compound, method, density [g/cm³]
non-crystalline AlScSiOx (Al:Sc:Si = 66:21:13), an ML model of a learned potential, 3.0
"S-Sb glass (42 at.% Sb, balance S)", an ML model of a learned potential, 4.1
amorphous Ge30As23S47, an ML model of a learned potential, 3.4
tantalum aluminum lanthanum oxide glass (Ta₀.₄₂Al₀.₃₁La₀.₂₇O₁.₉₂), an ML model of a learned potential, 6.1
Ge₃₇.₂O₃₉.₆N₂₃.₂ glass, an ML model of a learned potential, 3.9
amorphous Sr50As29Ta21 oxide, an ML model of a learned potential, 5.0
"S-Sb-Ge-Te glass (21 at.% Sb, 8 at.% Ge and 6 at.% Te, balance S)", an ML model of a learned potential, 3.6
Sr₂₇.₂Ge₁₇.₄O₄₂.₁N₁₃.₃ glass, an ML model of a learned potential, 4.3
"As-Bi glass (24 at.% Bi, balance As)", an ML model of a learned potential, 5.3
"Te-As-Ge-Si glass (32 at.% As, 27 at.% Ge and 8 at.% Si, balance Te)", an ML model of a learned potential, 4.9
"Se-Ga-Ge glass (12 at.% Ga and 8 at.% Ge, balance Se)", an ML model of a learned potential, 4.2
amorphous La57Sb33Sr10 oxynitride with 31% N, an ML model of a learned potential, 5.5